To the reader: each result here is what a machine-learned model estimates the named functional would give, not a calculation or measurement. Some random noise has been added.

According to ML-r2SCAN+rVV10, the relaxed film-substrate work of separation for an interface holding Cl at a coverage of 1 ML between Cd(0001) and B-ended NbB2(0001) (aluminium diboride structure) (remark: this method has passed no lab check, and failed one on pairs that react) equals 0.3 J/m².
The entry for an interface between TiAl and Ge(111) containing one Na atom in an interstitial position (remark: an idealized interface) records the ML-r2SCAN best-site segregation energy (interface minus semiconductor interior) as -0.6 eV.
Using ML-HSE06, we find that the pairwise binding energy for the Pd interstitial and La on the B sublattice side by side in cubic BN (remark: all defects neutral) is about 0.70 eV.
In the ML-HSE06 description of the nearest-neighbour configuration of a single Se atom replacing Ge and substitutional Cd on the Ge site in Ge (Fd-3m), the defect binding energy (pair and separate parts all uncharged, positive means bound) is about 2.0 eV.
Within the ML-HSE06 approximation, the pair binding energy for a defect pair in rhombohedral LaAlO3 with the Ti-on-La substitution next to a single F interstitial (remark: all defects neutral) takes the value about 6.86 eV.
